BiOF(001) (P4/nmm)/BaCeO3(001) (Pnma) heterojunction by ML-r²SCAN+rVV10 with HSE06 band edges → VBO (film − the substrate) -0.7 eV
Ag2 Li6 S12 Sb3 Tl1 (I4/mmm, tetragonal) by ML-r²SCAN (remark: without LO-TO splitting) → ω_max(Γ) 406 cm⁻¹